Estimated by a model fitted to DFT

Formula	Symmetry	System	Method	Result
m-hafnium oxide	-	defect pair of niobium incorporated on the hafnium sublattice and tungsten incorporated on the hafnium sublattice	ML-HSE06	E_bind (positive = bound) for neutral defects 0.05 eV
alpha-alumina	-	defect pair of phosphorus incorporated on the aluminum sublattice and zirconium incorporated on the aluminum sublattice	surrogate HSE06	E_bind (positive = bound) for neutral defects 1.55 eV
A-lanthanum oxide	-	defect pair of beryllium incorporated on the lanthanum sublattice and chlorine incorporated on the oxygen sublattice	surrogate HSE06	E_bind (positive = bound) for Be_La^{-} + Cl_O^{+} -> (Be_La–Cl_O)^{0} 1.41 eV
zinc-blende GaSb	F-43m	F on Sb's site next to a vacancy of Ga	ML-estimated HSE06	E_bind (positive = bound) for neutral defects 2.14 eV
4H-SiC	P63mc	P on Si's site next to a vacancy of C	ML-HSE06	E_bind (positive = bound) for n-type limit, EF = Ec 2.44 eV
β-gallium oxide	#12	defect pair of germanium incorporated on the gallium sublattice and lanthanum incorporated on the gallium sublattice	estimated HSE06	E_bind (positive = bound) for Ge_Ga^{+} + La_Ga^{+} -> (Ge_Ga–La_Ga)^{2+} -0.14 eV
CuAu-type InGaAs2	-	defect pair of a gallium vacancy and sodium in an interstitial position, ordered mixed crystal	ML-HSE06	E_bind (positive = bound) for neutral defects 1.25 eV
cubic gallium arsenide	-	defect pair of carbon incorporated on the gallium sublattice and sulfur incorporated on the arsenic sublattice	ML-predicted HSE06	E_bind (positive = bound) for neutral defects 1.17 eV
2H-WSe2	P63/mmc	Te on Se's site next to interstitial Cl	ML-estimated HSE06	E_bind (positive = bound) for EF = Ev + Eg/2 0.11 eV
alpha-quartz SiO2	P3221	Mg on Si's site next to interstitial Be	ML-HSE06	E_bind (positive = bound) for Mg_Si^{2-} + Be_i^{2+} -> (Mg_Si–Be_i)^{0} 4.12 eV
rutile tin dioxide	-	defect pair of titanium incorporated on the tin sublattice and sodium in an interstitial position	ML-HSE06	E_bind (positive = bound) for p-type limit, EF = Ev -0.07 eV
HZO	#7	defect pair of tungsten incorporated on the zirconium sublattice and nitrogen in an interstitial position, ordered mixed crystal	surrogate HSE06	E_bind (positive = bound) for neutral defects 1.78 eV
wurtzite ZnO	P63mc	Hf on Zn's site next to P on Zn's site	ML-HSE06	E_bind (positive = bound) for Hf_Zn^{2+} + P_Zn^{+} -> (Hf_Zn–P_Zn)^{3+} -0.62 eV
wurtzite aluminum nitride	#186	defect pair of oxygen incorporated on the nitrogen sublattice and chromium in an interstitial position	surrogate HSE06	E_bind (positive = bound) for n-type limit, EF = Ec 1.19 eV
2H-molybdenum disulfide	-	defect pair of carbon incorporated on the molybdenum sublattice and cobalt in an interstitial position	surrogate HSE06	E_bind (positive = bound) for C_Mo^{-} + Co_i^{+} -> (C_Mo–Co_i)^{0} 1 eV
InGaZnO4	P2/m	B on Zn's site next to Sb on Ga's site, an ordered alloy	ML-HSE06	E_bind (positive = bound) for B_Zn^{+} + Sb_Ga^{2+} -> (B_Zn–Sb_Ga)^{3+} -0.4 eV